| formula | space group | system | functional | remark | result |
|---|---|---|---|---|---|
| Th2Ir2O7 | Fd-3m | C on O's site | ML-HSE06 | further charges may be stable | (0/-) acceptor level above the valence band 1.0 eV |
| La₄Se₇S | P1 | - | ML-r2SCAN | - | r2SCAN-BTE orientationally averaged lattice thermal conductivity at 300 K in the isotopically pure limit 1.7 W/(m K) |
| Y₂ZnGe₂ | P4/mbm | (201) facet | ML-r2SCAN | - | E_vac − E_F 3.8 eV |
| Pt6GeSb | P4/mmm | - | ML-r2SCAN | - | B_0 210 GPa |
| Ca₃SeO₆ | P2₁/c | - | ML-r2SCAN | - | ε_inf 3.6 |
| P4/nmm PbBrF(001) on Fm-3m SnTe(111) | - | - | ML-r²SCAN+rVV10 | this method failed a lab check | interface separation energy 0.2 J/m^2 |
| Ca₂MnVO₄ | P2/m | - | ML-r²SCAN+U | - | modulus of elasticity in shear 81 GPa |
| Ba₂ZnSb₂ (110)/KNbO₃ (100) junction, fit 4 | - | - | ML-r²SCAN+rVV10 with HSE06 band edges | - | ΔE_v (Ba₂ZnSb₂ relative to KNbO₃) 3.5 eV |
| BiCu2Te3 | P3m1 | - | ML-r²SCAN+rVV10 | - | B_0 52 GPa |
| Sr₂CaZn₂N₂ | Amm2 | - | ML-r2SCAN | - | intrinsic resistivity at 300 K 40 μΩ cm |
| Hf₃O₃N₂ | Cmcm | (010) facet, from the bulk band edges | ML-HSE06 | - | ionization potential 7.0 eV |
| BiI₃ (0001) with a Ni₂Si (001) overlayer, fit 2 | - | - | ML-r²SCAN+rVV10 | this method failed a lab check | interface separation energy 0.7 J/m^2 |